Estimates for ideal, clean interfaces

We ran surrogate r²SCAN+rVV10 on MnAl (001) (P4/mmm) deposited on SnO2 (100) (P42/mnm) (remark: this method failed a lab check: work of separation) and found that its work of separation is 3.04 J/m².